Estimates, from a fitted model

# ML-estimated indentation hardness [GPa]; ML-estimated formation enthalpy [eV/atom]; ML-estimated bulk modulus B [GPa]
PrO6 2.73 -1.2 29.2
Sb12Se 0.97 -0.04 39.6
Cs2Sn(AsS3)2 0.67 -0.72 18.7
Ho1.52RhMg3.48 2.97 -0.37 59
P6/mmm TiSn6F6 2.75 -1.8 41.9
V11Al8 6.1 -0.24 139
Zn8N 3.53 0.00 83
Pt0.93Au0.07 1.11 0.04 280
MoNiC2 15.4 -0.05 272
P3221 Si0.8Ge0.2O2 10.6 -2.9 42.7
FeMo 9.7 0.02 246
K0.13Na0.87NbO3 5.7 -2.7 129
Te6N2O11 3.75 -0.9 37.7
Dy3Zn4Pt4 4.67 -0.9 117
W0.7Si0.3Se2 3.60 -0.56 42.4
Ca2SnSb2 2.65 -0.8 44.0
Pm-3m GdIr3Ge 6.5 -0.64 198
Ir0.93Pt0.03Cu0.01Te1.78Se0.2S0.04Bi0.01 2.80 -0.30 91
Ta0.28Ti0.72C 31.3 -1.0 270
Y0.95Sc0.05H1.9 3.67 -0.78 82
Nb3C2 14.2 -0.67 262
TaCoSi 12.5 -0.67 235
HfNbVTiZrC5 27.9 -0.8 243
ZrCu5Sn2 4.21 -0.25 113
GdPb 1.30 -0.70 55
Ti0.975P0.04S2 1.62 -1.4 44.6
R32 Ag5Ge 2.33 0.03 94
PrSn2 2.21 -0.73 57
YGeTlO5 5.7 -2.3 120
BaCrSi 3.43 -0.34 35.3
Ni2Sn 3.99 -0.23 156
Cr2Hg2Te2S3 1.61 -0.47 47.3